Q: What does ML-r²SCAN+rVV10 with HSE06 band edges give for GeO2(100) (P42/mnm)/TlF(001) (Pbcm), fit 2?
A: The band offset VBM(GeO2) − VBM(TlF) is -2.01 eV.

Task: estimate the ML-r²SCAN+rVV10 with HSE06 band edges result for Si2N2O(110) (Cmc21)/BiScO3(010) (Cc).
Answer: band offset VBM(Si2N2O) − VBM(BiScO3) 0.09 eV